1. Ni(001) bonded to PtSi(111) (MnP type): ML-r2SCAN+rVV10 (remark: this method failed a lab check) interfacial cleavage energy 3.7 J m⁻²